We used a machine-learned model to estimate what the named method would give for every value below; these are not calculations or measurements. Some random noise has been added.

According to ML-DFT-r2SCAN, the interfacial dopant segregation energy for the Nb interstitial at the TaSi$_2$ (CrSi2 type)/Ge(111) interface (remark: an idealized interface) equals about -3.1 eV.
Property: trapping energy (energy released when the neutral cluster binds one more neutral interstitial); system: a vacancy decorated with one N on adjacent substitutional sites in Ge after capturing the vanadium interstitial; ML-DFT-HSE06 value: 4.40 eV.
If ML-DFT-HSE06 is used for a pair of adjacent defects in MoSe$_2$ monolayer comprising Bi substituting for Se and an added Na atom on top of the layer, the resulting binding energy (drop in energy from two distant neutral defects to one neutral pair) is 1.08 eV.
In ML-DFT-r2SCAN, the segregation energy (negative when the best interface site is more stable than a site inside the semiconductor) associated with an interstitial Mn atom at the interface of ScNiSi on Si(111) (remark: an idealized interface) is -1.3 eV.
Note that the ML-DFT-HSE06 trapping energy (energy released when the neutral cluster binds one more neutral interstitial) for the complex formed when Fe at an interstitial site joins a monovacancy with two Si substituted in its first shell in diamond-cubic Ge (Fd-3m) is 4.23 eV.
Note that the ML-DFT-r2SCAN interface segregation energy for the Al/Si(111) heterointerface hosting an extra Sc atom between lattice sites (remark: an idealized interface) is -2.58 eV.
The ML-r2SCAN+rVV10 functional places the relaxed work of separation (impurity left on the energetically preferred surface) for a layer of Sn(100) on a substrate of NbO(110) with 14.0 H atoms per square nanometre sandwiched between them (remark: this method has passed no lab check, and failed one on pairs that react) at 1.0 J m⁻².
Within the ML-DFT-HSE06 approximation, the sequential binding energy (energy with which the preformed neutral cluster holds one further neutral interstitial) for the defect in diamond cubic Si made by adding Ti at an interstitial site to the P4V cluster takes the value 1.9 eV.
Note on Be on the Si sublattice in the interfacial region of Ti$_2$Ga$_3$/Si(111) (remark: an idealized interface): best-site segregation energy (interface minus semiconductor interior) with ML-DFT-r2SCAN is -2.28 eV.
